Calculated results with some random noise added

approximate HSE06 hybrid DFT predicts that P on C's site next to interstitial H in 4H-SiC [P63mc] has a binding energy (positive if they attract) (P_C(+1) + H_i(+1) → P_C–H_i(+2)) of -0.39 eV.
approximate HSE06 hybrid DFT gives Pd on Si's site next to interstitial H in diamond cubic Si [Fd-3m] a binding energy (positive if they attract) (between neutral defects) of 2.19 eV.
approximate HSE06 hybrid DFT gives the titanium–hydrogen complex (Ti_{Ga}–H_{i}) in β-Ga2O3 [C2/m, #12] a binding energy (positive if they attract) (between neutral defects) of 0.56 eV.
approximate HSE06 hybrid DFT gives the carbon–zinc complex (CP–ZnIn) in InP a binding energy (positive if they attract) (C_P(-1) + Zn_In(-1) → C_P–Zn_In(-2)) of -0.78 eV.
approximate HSE06 hybrid DFT predicts that Mg on Zr's site next to Ta on Zr's site in monoclinic ZrO2 [P21/c] (remark: the host may rearrange around Mg_Zr–Ta_Zr(+1)) has a transition level above valence band (+1/-1) of 1.42 eV.
approximate HSE06 hybrid DFT predicts that the nitrogen–vacancy complex (NSe–VW) in 2H-WSe2 (remark: N_Se–v_W(0) is lower with its parts further apart) has a transition level above valence band (0/-1) of 0.81 eV.
approximate HSE06 hybrid DFT gives the germanium–fluorine complex (Ge_{Ga}–F_{i}) in GaN (remark: F_i can rearrange into a lower defect) a binding energy (positive if they attract) (Fermi level at the valence band's top) of -0.8 eV.
approximate HSE06 hybrid DFT gives the carbon–strontium complex (CO–SrHf) in monoclinic HfO2 (remark: C_O–Sr_Hf(+4) may not be converged) a transition level above valence band (+4/+2) of 2.23 eV.
approximate HSE06 hybrid DFT predicts that the vacancy–hydrogen complex (V_{Al}–H_{i}) in AlAs (remark: v_Al–H_i can rearrange into a lower defect) has a transition level above valence band (+1/0) of 0.29 eV.
approximate HSE06 hybrid DFT predicts that As on Ga's site next to B on Ga's site in zinc-blende GaAs [F-43m] has a binding energy (positive if they attract) (As_Ga(+2) + B_Ga(0) → As_Ga–B_Ga(+2)) of -0.02 eV.
approximate HSE06 hybrid DFT predicts that a fluorine dopant on an oxygen site (FO) in rutile (TiO2) (remark: sensitive to the host's soft mode) has a transition level below conduction band (+1/0) of -0.03 eV.
approximate HSE06 hybrid DFT predicts that migration of the calcium interstitial in bulk 2H-MoS2 [P63/mmc, #194] (q=+2) (remark: r2SCAN's barrier changed by -0.28 eV from the smaller supercell to the larger, so it may not be converged in the cell's size) has a migration barrier (within the (0 0 1) plane) of 1.32 eV.
approximate r2SCAN meta-GGA gives migration of the manganese interstitial in corundum Al2O3 [R-3c, #167] (q=+3, unpaired electrons: 2) (remark: If the spin changes on the way, to 4 unpaired electrons, the barrier in r2SCAN could be as low as 2.45 eV; In HSE06 the form with 4 unpaired electrons is 0.11 eV lower, and its own barrier is 2.27 eV) a migration barrier (in all three dimensions) of 3.69 eV.
approximate HSE06 hybrid DFT gives the nitrogen–nitrogen complex (NO–NO) in rhombohedral perovskite LaAlO3 a transition level above valence band (+1/0) of 2.55 eV.
approximate HSE06 hybrid DFT gives Ti on Hf's site next to interstitial H in HfSiO4 [I41/amd] a binding energy (positive if they attract) (between neutral defects) of 3.15 eV.
approximate HSE06 hybrid DFT predicts that the carbon–vacancy complex (CN–VAl) in AlN (remark: C_N–v_Al can rearrange into a lower defect; v_Al can rearrange into a lower defect) has a binding energy (positive if they attract) (C_N(-1) + v_Al(-1) → C_N–v_Al(-2)) of 0.35 eV.
approximate HSE06 hybrid DFT gives the lanthanum–silicon complex (LaHf–SiHf) in HfZrO4 [Pc, #7] (chemically ordered alloy) (remark: the host may rearrange around La_Hf–Si_Hf(+1); the host may rearrange around La_Hf–Si_Hf(+2)) a transition level below conduction band (+2/+1) of 4.65 eV.
approximate HSE06 hybrid DFT predicts that Cu migration by the interstitial mechanism in GeO2 [P42/mnm] (rutile, charge +2, unpaired electrons: 1) has a migration barrier (along [0 0 1]) of 0.47 eV.
approximate HSE06 hybrid DFT predicts that Al on Sn's site next to a vacancy of O in rutile SnO2 [P42/mnm] has a binding energy (positive if they attract) (Fermi level at the conduction band's bottom) of 0.76 eV.
approximate HSE06 hybrid DFT gives Ge on In's site next to Mo on In's site in bixbyite In2O3 [Ia-3] a binding energy (positive if they attract) (Fermi level at mid-gap) of -0.6 eV.
approximate HSE06 hybrid DFT predicts that the magnesium–silicon complex (MgSc–SiSc) in bixbyite Sc2O3 has a binding energy (positive if they attract) (Mg_Sc(0) + Si_Sc(+1) → Mg_Sc–Si_Sc(+1)) of 0.44 eV.
approximate r2SCAN meta-GGA gives migration of the molybdenum interstitial in ZnSe (q=+3, unpaired electrons: 3) a migration barrier (in all three dimensions) of 1.28 eV.
approximate HSE06 hybrid DFT predicts that Si on Ga's site next to interstitial O in InGaZnO4 [P2/m] (an ordered alloy) has a binding energy (positive if they attract) (Si_Ga(+1) + O_i(-2) → Si_Ga–O_i(-1)) of 1.41 eV.
approximate HSE06 hybrid DFT predicts that N on O's site next to S on O's site in α-quartz SiO2 [P3221] has a transition level above valence band (0/-1) of 3.95 eV.
approximate HSE06 hybrid DFT gives the carbon–carbon complex (CN–CN) in BN [F-43m, #216] a binding energy (positive if they attract) (C_N(-1) + C_N(0) → C_N–C_N(-1)) of 0.91 eV.
approximate r2SCAN meta-GGA gives vacancy-assisted diffusion of substitutional tin on gallium sites in GaSb (q=-2) a migration barrier (in all three dimensions) of 2.3 eV.
approximate r2SCAN meta-GGA gives Ta migration by the interstitial mechanism in CdTe [F-43m] (zinc-blende, charge +2, unpaired electrons: 3) (remark: The search reached its limit of time before it had tried every likely hop, so a lower path is likelier than usual; If the spin changes on the way, to 1 unpaired electrons, the barrier in r2SCAN could be as low as 0.87 eV) a migration barrier (in all three dimensions) of 1.04 eV.
approximate HSE06 hybrid DFT gives the carbon–carbon complex (CSi–CSi) in β-Si3N4 a binding energy (positive if they attract) (C_Si(0) + C_Si(+1) → C_Si–C_Si(+1)) of 0.89 eV.
approximate HSE06 hybrid DFT predicts that P on C's site next to Si on C's site in C [Fd-3m] has a binding energy (positive if they attract) (P_C(0) + Si_C(0) + e⁻ → P_C–Si_C(-1)) of -1.02 eV.
approximate HSE06 hybrid DFT predicts that migration of the tin interstitial in MgO (q=+4) has a migration barrier (in all three dimensions) of 3.42 eV.
approximate HSE06 hybrid DFT predicts that the lithium–hydrogen complex (Li_{Be}–H_{i}) in α-BeO has a binding energy (positive if they attract) (Li_Be(-1) + H_i(+1) → Li_Be–H_i(0)) of 1 eV.
approximate HSE06 hybrid DFT predicts that migration of the gallium interstitial in garnet Y3Al5O12 [Ia-3d, #230] (q=+1) has a migration barrier (in all three dimensions) of 0.62 eV.